Surrogate-model predictions

1. P-62m Pt2Ge(10-10) on I41/a CaWO4(112): ML-estimated r2SCAN+rVV10 (remark: this method failed a lab check: work of separation) work of separation 0.7 J/m²
2. NdTe(100) on top of LaSn3(100): ML-estimated r2SCAN+rVV10 work of separation 1.2 J/m²
3. Ta2B(001) on top of Te(10-10): ML-estimated r2SCAN+rVV10 (remark: this method failed a lab check: work of separation) work of separation 3.3 J/m²
4. Ni(001) on NiSi(011) (MnP structure): ML-estimated r2SCAN+rVV10 (remark: this method has passed no lab check, and failed one on pairs that react) work of separation 4.1 J/m²
5. Sr(111) on Y2SiO5(001) (X2 oxyorthosilicate structure): ML-estimated r2SCAN+rVV10 (remark: this method failed a lab check: a work of adhesion's change between two substrates) work of separation 1 J/m²
6. ZrB12(111) on top of Ti2AlN(0001): ML-estimated r2SCAN+rVV10 work of separation 8.4 J/m²
7. Rb2SnCl6(110) on top of Ca2GeO4(100): ML-estimated r2SCAN+rVV10 work of separation 0.5 J/m²
8. W2C(111) on top of NbAs(101): ML-estimated r2SCAN+rVV10 work of separation 3.6 J/m²